Machine-learning estimates, not calculations

hexagonal Re(10-11) grown on monoclinic MoO2(100) | ML-estimated r²SCAN+rVV10 | work of separation 2.81 J/m²
hexagonal Co(0001) grown on tetragonal SnO2(100) | ML-estimated r²SCAN+rVV10 (remark: this method failed a lab check: work of separation) | work of separation 2.07 J/m²
hexagonal Sr(10-11) grown on B1 MgO(100) | ML-estimated r²SCAN+rVV10 (remark: this method failed a lab check: work of separation) | work of separation 0.26 J/m²
pyrochlore Gd2Sn2O7(110) grown on tetragonal LaOF(100) | ML-estimated r²SCAN+rVV10 | work of separation 0.92 J/m²
face-centered cubic Pt(111) grown on cubic NiMnSb(110) | ML-estimated r²SCAN+rVV10 | work of separation 3.64 J/m²
orthorhombic ZnSiN2(010) grown on monoclinic LuNbO4(010) | ML-estimated r²SCAN+rVV10 | work of separation 2.3 J/m²
orthorhombic SrZrO3(010) grown on orthorhombic SrHfO3(010) | ML-estimated r²SCAN+rVV10 | work of separation 3 J/m²
Os(0001) in contact with Si-terminated Mo3Si(110) | ML-estimated r²SCAN+rVV10 (remark: this method has passed no lab check, and failed one on pairs that react) | work of separation 5.07 J/m²
B2 YbIn(100) grown on trigonal Ta2C(0001) | ML-estimated r²SCAN+rVV10 | work of separation 3.27 J/m²
tetragonal V3B2(100) grown on monoclinic MoO2(10-1) | ML-estimated r²SCAN+rVV10 | work of separation 3.27 J/m²
Pm-3n W(100) on Fm-3m ThN(110) | ML-estimated r²SCAN+rVV10 | work of separation 3.52 J/m²
TiAl(101) in contact with LaB6(111) | ML-estimated r²SCAN+rVV10 (remark: this method has passed no lab check, and failed one on pairs that react) | work of separation 2.81 J/m²
anti-ThCr2Si2-type Gd2BiO2(001) grown on hexagonal Hf5Ge3(10-10) | ML-estimated r²SCAN+rVV10 | work of separation 2.79 J/m²
Im-3m Nb(110) on R-3m RbDyO2(10-14) | ML-estimated r²SCAN+rVV10 (remark: this method failed a lab check: work of separation) | work of separation 1.43 J/m²
Fm-3m CaTe(100) on Pm-3m Ca3PN(100) | ML-estimated r²SCAN+rVV10 | work of separation 1.02 J/m²
Fd-3m C(111) on Fmmm Rb2P3(111) | ML-estimated r²SCAN+rVV10 | work of separation 1.34 J/m²
rhombohedral InF3(01-12) grown on hexagonal WSe2(0001) | ML-estimated r²SCAN+rVV10 | work of separation 0.31 J/m²
P42/n Nb3Si(100) on P-421m BaSe3(100) | ML-estimated r²SCAN+rVV10 (remark: this method failed a lab check: work of separation) | work of separation 2.88 J/m²
hexagonal Hf(0001) grown on orthorhombic Sr2Sn(101) | ML-estimated r²SCAN+rVV10 (remark: this method failed a lab check: work of separation) | work of separation 1.89 J/m²
Fd-3m YPt2(111) on Fm-3m Pt(100) | ML-estimated r²SCAN+rVV10 | work of separation 4.93 J/m²
Pnma TiB(001) on I4/mmm ZrAl3(001) | ML-estimated r²SCAN+rVV10 | work of separation 3.46 J/m²
monoclinic Ni3Sn4(20-1) grown on cubic ScPt3(100) | ML-estimated r²SCAN+rVV10 | work of separation 3.13 J/m²
Ru(0001) in contact with Al-terminated Ti2AlC(0001) | ML-estimated r²SCAN+rVV10 (remark: this method has passed no lab check, and failed one on pairs that react) | work of separation 4.56 J/m²
monoclinic Te2O5(001) grown on trigonal CaMg2Bi2(0001) | ML-estimated r²SCAN+rVV10 | work of separation 1 J/m²
trigonal Ag2BaS2(10-11) grown on cubic RuSe2(100) | ML-estimated r²SCAN+rVV10 | work of separation 0.6 J/m²
inverse perovskite Ti3AlN(110) grown on orthorhombic Sr2SnS4(100) | ML-estimated r²SCAN+rVV10 (remark: this method failed a lab check: work of separation) | work of separation 1.8 J/m²
orthorhombic BiInO3(100) grown on rhombohedral NaErS2(10-14) | ML-estimated r²SCAN+rVV10 | work of separation 0.97 J/m²
CsCl-type ErMg(111) grown on H-phase Ti2AlN(0001) | ML-estimated r²SCAN+rVV10 | work of separation 3.26 J/m²
TaN(10-10) (P-62m) grown on CrSi2-type TaGe2(10-10) | ML-estimated r²SCAN+rVV10 | work of separation 3.99 J/m²
cubic Cu3Au(100) grown on cubic ZrB12(100) | ML-estimated r²SCAN+rVV10 | work of separation 3.72 J/m²
C49 ZrSi2(001) grown on trigonal Tm2O2S(0001) | ML-estimated r²SCAN+rVV10 (remark: this method failed a lab check: work of separation) | work of separation 1.59 J/m²
cubic TiIr3(100) grown on cubic HfRu(100) | ML-estimated r²SCAN+rVV10 | work of separation 5.96 J/m²